Estimated by a model fitted to DFT

At the ML-predicted r²SCAN+rVV10 level, Pbam Ti9Se2(010) on Pnma TiSi(001) shows a work of separation W_sep of 3.31 J m-2.
At the ML-predicted r²SCAN+rVV10 level, TmAu(111)/trigonal GeO2(10-11) (remark: this method failed a lab check: work of separation) shows a work of separation W_sep of 3.32 J m-2.
At the ML-predicted r²SCAN+rVV10 level, Mo3Ge(110)/PtS(101) (remark: this method failed a lab check: work of separation) shows a work of separation W_sep of 3.04 J m-2.
At the ML-predicted r²SCAN+rVV10 level, Pm-3m LiTl(110) on Im-3m Cr(110) shows a work of separation W_sep of 2.36 J m-2.
At the ML-predicted r²SCAN+rVV10 level, TiGa3(112)/HfSi(210) shows a work of separation W_sep of 2.76 J m-2.
According to ML-predicted r²SCAN+rVV10, Sc(0001) deposited on N-terminated TaN(11−21) (ε-TaN structure) (remark: this method has passed no lab check, and failed one on pairs that react) has a work of separation W_sep of 4.47 J m-2.
At the ML-predicted r²SCAN+rVV10 level, NbAs(103)/PbI2(0001) (remark: this method failed a lab check: work of separation) shows a work of separation W_sep of 0.31 J m-2.
At the ML-predicted r²SCAN+rVV10 level, TiRe(111)/Ti2GaN(10-10) shows a work of separation W_sep of 2.84 J m-2.
According to ML-predicted r²SCAN+rVV10, β-Co(111)/Cs2P3(111) (remark: this method failed a lab check: work of separation) has a work of separation W_sep of 1.35 J m-2.
According to ML-predicted r²SCAN+rVV10, Li(100)/NiAl(111) has a work of separation W_sep of 2.5 J m-2.
At the ML-predicted r²SCAN+rVV10 level, P6222 NbSi2(0001) on I4/mcm Hf2Si(101) shows a work of separation W_sep of 3.63 J m-2.
At the ML-predicted r²SCAN+rVV10 level, Hf5Te4(100)/VIr3(110) shows a work of separation W_sep of 3.37 J m-2.
At the ML-predicted r²SCAN+rVV10 level, Pnma Ni2Ge(001) on P63/mmc Ti3Al(0001) shows a work of separation W_sep of 4.58 J m-2.
According to ML-predicted r²SCAN+rVV10, Au(111)/BeSe(100) (remark: this method failed a lab check: work of separation) has a work of separation W_sep of 1.08 J m-2.
At the ML-predicted r²SCAN+rVV10 level, BiOI(001)/InP(110) shows a work of separation W_sep of 0.27 J m-2.
According to ML-predicted r²SCAN+rVV10, Rh(111) deposited on RuB2(210) (ruthenium diboride structure) (remark: this method has passed no lab check, and failed one on pairs that react) has a work of separation W_sep of 4.26 J m-2.